Surrogate-model predictions

cubic Sc₃InN(110) covered by hexagonal Mg(0001) / ML-predicted r²SCAN+rVV10 / interface separation energy 1.32 J/m^2
Fm-3m NdSb(100) on P-6m2 MoC(10-10) / ML-predicted r²SCAN+rVV10 / interface separation energy 2.15 J/m^2
cubic LaZn(110) covered by hexagonal Ni₃N(11-21) / ML-predicted r²SCAN+rVV10 / interface separation energy 3.25 J/m^2
Fd-3m HfMo2(110) on P3221 SiO2(10-10) / ML-predicted r²SCAN+rVV10 (remark: this method failed a lab check: work of separation) / interface separation energy 3.5 J/m^2
tetragonal AlInAs₂(100) [zincblende (110)] covered by cubic Cs₂PtCl₆(110) / ML-predicted r²SCAN+rVV10 / interface separation energy 0.32 J/m^2
cubic V₃Sb(110) covered by tetragonal Mo₅Si₃(110) / ML-predicted r²SCAN+rVV10 / interface separation energy 5.39 J/m^2
hexagonal Re(0001) covered by cubic TiC(100) / ML-predicted r²SCAN+rVV10 / interface separation energy 4.16 J/m^2
hexagonal CaIn₂P₂(10-12) covered by cubic Li₂Te(111) / ML-predicted r²SCAN+rVV10 / interface separation energy 0.56 J/m^2
Pm-3m Pd3Sn(110) on P21/m ZrTe3(10-1) / ML-predicted r²SCAN+rVV10 / interface separation energy 2.04 J/m^2
Pnnm PtGe2(110) on I-43d Y2C3(110) / ML-predicted r²SCAN+rVV10 / interface separation energy 2.1 J/m^2
Pb(001) on BeO(11−20) (wurtzite structure) / ML-predicted r²SCAN+rVV10 (remark: this method failed a lab check: a work of adhesion's change between two substrates) / work of interfacial separation per unit area 0.35 J/m^2
Ce(111)/Ca-terminated CaTiO₃(010) stack / ML-predicted r²SCAN+rVV10 (remark: this method failed a lab check: a work of adhesion's change between two substrates) / work of interfacial separation per unit area 1.57 J/m^2
cubic CsAu(110) covered by hexagonal LiPd(10-11) / ML-predicted r²SCAN+rVV10 (remark: this method failed a lab check: work of separation) / interface separation energy 0.95 J/m^2
PbFCl-type BaHBr(001) covered by trigonal MgCl₂(0001) / ML-predicted r²SCAN+rVV10 / interface separation energy 0.2 J/m^2
CsCl-type NdCd(110) covered by orthorhombic NiGe(001) / ML-predicted r²SCAN+rVV10 / interface separation energy 2.42 J/m^2
TaN(11-20) (P-62m) covered by tetragonal Mn₂Au(001) / ML-predicted r²SCAN+rVV10 / interface separation energy 2.95 J/m^2